Calculated results with some random noise added

m-hafnium oxide, Ca(Hf)-Li(i) associate by approximate HSE06 (remark: the host may rearrange around Ca_Hf–Li_i(+1)) → (+/-) transition level above the valence band 0.61 eV
monoclinic zirconia, La(Zr)-N(O) associate by approximate HSE06 (remark: the host may rearrange around La_Zr–N_O(+4)) → (4+/3+) transition level above the valence band 0.92 eV